Estimated by a model fitted to DFT

According to ML-predicted HSE06, a nearest-neighbor pair of Na at a Hf site and I replacing an O atom in monoclinic HfO2 (P21/c) (remark: shallow levels aren't counted) has a transition level for +6/+4 relative to the VBM of 0.56 eV.